Neural-network predictions for materials that may not exist (not first-principles results).

crystal	symmetry	system	theory	remark	result
BaSbCuTe₃(101) slab	Pnma	from the bulk band edges	ML-r²SCAN+rVV10	-	VBM depth below vacuum 4.7 eV
W₂Sn₅Cu₂Al₅Ta₂	Amm2	-	ML-r²SCAN	-	bare plasma frequency ω_pl 2.6 eV
Ca₃O₄H₂	P4₁2₁2	-	ML-r²SCAN, over all directions	-	effective mass of electrons 0.6 mₑ
Be₂Y	P6₃/mmc	-	ML-r²SCAN	-	predicted energy band gap 0.0 eV
GaAs₁₋ₓSbₓ (x = 0.375)/InₓAl₁₋ₓAs (x = 0.5) heterostructure grown on In₀.₂₅Al₀.₇₅As(001)	-	-	ML-HSE06 + SOC	this method failed a lab check	valence-band edge of GaAs₀.₆₂₅Sb₀.₃₇₅ above that of In₀.₅Al₀.₅As 0.6 eV
LaSiOxNy glass (La:Si = 66:34, O:N = 76:24)	-	-	an ML model of a learned potential	-	density ρ 5.3 g/cm^3
PtBaRa	P1	-	ML-vdW-DF-cx	-	formation energy -0.5 eV/atom
As₁₂Se₆₄Si₂₄ glass	-	-	ML-r²SCAN	a learned potential made the glass	static dielectric constant ε_0 6.7